Ga₅IrU (P4/mmm) | ML-DFT-r2SCAN | estimated electronic band gap 0.00 eV
Cr₇Al₈S₂₀ (R3m) | ML-r2SCAN+rVV10 | estimated electronic band gap 0.00 eV